{"formula": "Sr6Ca2ZnCoO12", "sg": "C2/m", "case": "at T = 300 K", "xc": "ML-r²SCAN+U", "isotopically pure lattice thermal conductivity [W/(m K)]": 2.3}
{"formula": "NaCaF3", "sg": "Pm-3m", "case": "at T = 300 K", "xc": "ML-r2SCAN", "isotopically pure lattice thermal conductivity [W/(m K)]": 2.5}
{"formula": "MgV2Pt3Ge3", "sg": "Imm2", "case": "temperature: 300", "xc": "ML-r2SCAN", "direction-averaged phonon thermal conductivity of the isotopically pure crystal at 300 K from the Boltzmann transport equation with r2SCAN [W/(m K)]": 12}
{"formula": "SrCa3CdO5", "sg": "R3m", "case": "temperature: 300", "xc": "ML-r2SCAN", "direction-averaged phonon thermal conductivity of the isotopically pure crystal at 300 K from the Boltzmann transport equation with r2SCAN [W/(m K)]": 6}
{"formula": "Sr3Cd6Sb4P2", "sg": "P-3m1", "case": "at 300 K", "xc": "ML-r²SCAN+rVV10", "isotopically pure lattice thermal conductivity [W/(m K)]": 1.7}
{"formula": "YTiAsO6", "sg": "P-31c", "case": "at 300 K", "xc": "ML-r2SCAN", "isotopically pure lattice thermal conductivity [W/(m K)]": 8}
{"formula": "Ac2Fe2O3Se2", "sg": "I4/mmm", "case": "at T = 300 K", "xc": "ML-r2SCAN", "isotopically pure lattice thermal conductivity [W/(m K)]": 4}
{"formula": "Rb2TlSbO3", "sg": "P213", "case": "temperature: 300", "xc": "ML-r2SCAN", "direction-averaged phonon thermal conductivity of the isotopically pure crystal at 300 K from the Boltzmann transport equation with r2SCAN [W/(m K)]": 0.5}